Estimates for ideal, clean interfaces

- Ta2Se(001) deposited on Ta2N(10-10): ML-r²SCAN+rVV10 W_sep 1.5 J/m2
- Ru(0001)–Pd2Si(10−11) (Fe2P structure) interface: ML-r²SCAN+rVV10 (remark: this method has passed no lab check, and failed one on pairs that react) W_sep 3.61 J/m2
- Zr2Si(001) deposited on Nb4N5(100): ML-r²SCAN+rVV10 W_sep 3.66 J/m2
- R-3 MgTiO3(0001) on P63/mmc Al5C3N(0001): ML-r²SCAN+rVV10 W_sep 0.94 J/m2
- RbH(100) deposited on SrN6(001): ML-r²SCAN+rVV10 W_sep 0.39 J/m2
- Amm2 BaTiO3(010) on Fd-3m ZnAl2O4(110): ML-r²SCAN+rVV10 W_sep 2.77 J/m2
- LaNbO4(22-1) deposited on TlErS2(0001): ML-r²SCAN+rVV10 W_sep 0.31 J/m2
- YIr2(111) deposited on NbSi2(10-11): ML-r²SCAN+rVV10 W_sep 4.36 J/m2
- MoSi2(101) deposited on SmRh(111): ML-r²SCAN+rVV10 W_sep 3.78 J/m2
- Ba2Bi2O5(011) deposited on AgInO2(11-20): ML-r²SCAN+rVV10 W_sep 1.21 J/m2
- Ti5Se4(110) deposited on Mg(10-10): ML-r²SCAN+rVV10 W_sep 0.88 J/m2
- Pm-3m VIr3(111) on P-3m1 BaMg2As2(0001): ML-r²SCAN+rVV10 (remark: this method failed a lab check: work of separation) W_sep 1.84 J/m2
- CoGe(100) deposited on Al(111): ML-r²SCAN+rVV10 W_sep 2.75 J/m2
- Pd13Te3(100) deposited on Ag(100): ML-r²SCAN+rVV10 W_sep 2.33 J/m2
- Ni3Si(111) deposited on WSi2(101): ML-r²SCAN+rVV10 W_sep 3.99 J/m2
- Ca(111) deposited on RbLuS2(0001): ML-r²SCAN+rVV10 (remark: this method failed a lab check: work of separation) W_sep 0.17 J/m2